Machine-learning estimates, not calculations

When cubic CdS(110) on a KTbS2(10-14) substrate is calculated with surrogate r²SCAN+rVV10, the work of separation is 0.6 J/m².

We ran surrogate r²SCAN+rVV10 on InBr(010) on a CaS(100) substrate and found that its work of separation is 0.4 J/m².

We ran surrogate r²SCAN+rVV10 on P63/mmc Re(10-10) on C2/m Ni3Sn4(001) and found that its work of separation is 3.6 J/m².

We ran surrogate r²SCAN+rVV10 on P6/mmm HfB2(0001) on Fm-3m Cs2GeF6(111) (remark: this method failed a lab check: work of separation) and found that its work of separation is 2 J/m².

We ran surrogate r²SCAN+rVV10 on Cu(111)/N-terminated TaN(11−21) (ε-TaN type) (remark: this method has passed no lab check, and failed one on pairs that react) and found that its work of separation is 2.4 J/m².

When TaC(100) on a NaMgAs(001) substrate is calculated with surrogate r²SCAN+rVV10 (remark: this method failed a lab check: work of separation), the work of separation is 0.6 J/m².

We ran surrogate r²SCAN+rVV10 on ErMg(111) on a ScRh3(100) substrate and found that its work of separation is 4.2 J/m².

We ran surrogate r²SCAN+rVV10 on RuAl(110) on a BaSb2O6(10-11) substrate (remark: this method failed a lab check: work of separation) and found that its work of separation is 2.1 J/m².

When CuAu(101) on a Ta(110) substrate is calculated with surrogate r²SCAN+rVV10, the work of separation is 4 J/m².

We ran surrogate r²SCAN+rVV10 on YGe3(010) on a Cu2HgSiTe4(001) substrate (remark: this method failed a lab check: work of separation) and found that its work of separation is 1.7 J/m².

When P63/mmc Mg(10-11) on I-42d MgSiAs2(101) is calculated with surrogate r²SCAN+rVV10 (remark: this method failed a lab check: work of separation), the work of separation is 1 J/m².

We ran surrogate r²SCAN+rVV10 on NiSi(001) on a LaOCl(001) substrate (remark: this method failed a lab check: work of separation) and found that its work of separation is 0.4 J/m².

When Cu(100) on a Sb2Te2Se(0001) substrate is calculated with surrogate r²SCAN+rVV10 (remark: this method failed a lab check: work of separation), the work of separation is 1 J/m².

When MoB(001) on a CuTe(001) substrate is calculated with surrogate r²SCAN+rVV10, the work of separation is 1.1 J/m².

When P63/mmc PtSn(10-11) on Fmmm Cs2P3(001) is calculated with surrogate r²SCAN+rVV10 (remark: this method failed a lab check: work of separation), the work of separation is 0.5 J/m².

When P-421m AgYTe2(100) on Cmc21 BaZnF4(010) is calculated with surrogate r²SCAN+rVV10, the work of separation is 0.2 J/m².

We ran surrogate r²SCAN+rVV10 on MnF2(100) on a Sc2Si2O7(010) substrate and found that its work of separation is 0.9 J/m².

We ran surrogate r²SCAN+rVV10 on TiAl3(112) on a GdTaO4(001) substrate (remark: this method failed a lab check: work of separation) and found that its work of separation is 1.6 J/m².

We ran surrogate r²SCAN+rVV10 on Mg(0001) on S-ended Ti2SC(0001) (211 MAX structure) (remark: this method has passed no lab check, and failed one on pairs that react) and found that its work of separation is 1.9 J/m².

When Zr5Al3C(10-11) on an Ir(111) substrate is calculated with surrogate r²SCAN+rVV10, the work of separation is 4.7 J/m².

We ran surrogate r²SCAN+rVV10 on Pt(111) on a WN(0001) substrate and found that its work of separation is 7 J/m².

We ran surrogate r²SCAN+rVV10 on F-43m LiZnP(110) on P4/nmm ThOTe(001) and found that its work of separation is 0.3 J/m².

When LuRh2(110) on a MnIr(112) substrate is calculated with surrogate r²SCAN+rVV10, the work of separation is 4.6 J/m².

When TeO3(01-12) on a zinc-blende BN(100) substrate is calculated with surrogate r²SCAN+rVV10, the work of separation is 4.5 J/m².

We ran surrogate r²SCAN+rVV10 on P-62m SrAs(10-10) on P4/nmm CaHI(001) and found that its work of separation is 0.3 J/m².

We ran surrogate r²SCAN+rVV10 on NiBr2(0001) on a PbSe(100) substrate and found that its work of separation is 0.3 J/m².

We ran surrogate r²SCAN+rVV10 on Ca3PN(110) on an Ag2GeS3(100) substrate and found that its work of separation is 1.1 J/m².

We ran surrogate r²SCAN+rVV10 on Pm-3n W(110) on P42/mnm V8N(100) and found that its work of separation is 5.6 J/m².

We ran surrogate r²SCAN+rVV10 on Pm-3m MgPd(110) on P63/mmc Re(10-10) and found that its work of separation is 3.3 J/m².

When Pt3Sn(111)/Ti-terminated 211 MAX-type Ti2SC(0001) is calculated with surrogate r²SCAN+rVV10 (remark: this method has passed no lab check, and failed one on pairs that react), the work of separation is 4.9 J/m².

We ran surrogate r²SCAN+rVV10 on K(110) on VN(001) (rock salt structure) (remark: this method has passed no lab check, and failed one on pairs that react) and found that its work of separation is 0.7 J/m².

We ran surrogate r²SCAN+rVV10 on NdB6(111) on a Li2PdO2(011) substrate (remark: this method failed a lab check: work of separation) and found that its work of separation is 1.1 J/m².